Output of a DFT surrogate for possibly hypothetical materials (not first-principles results)

amorphous Ga13Ag9Sb78 by ML-r2SCAN with HSE06's shift (remark: a learned potential made the glass; this method failed a lab check) => estimated Tauc gap 0.27 eV